Estimated by a model fitted to DFT

Formula; Theory; Remark; W_sep [J/m2]
film of ZrIr3(100) on SnO2(100); surrogate r2SCAN+rVV10; this method failed a lab check: work of separation; 3.01
film of NbGa3(101) on ScSi(010); surrogate r2SCAN+rVV10; -; 2.22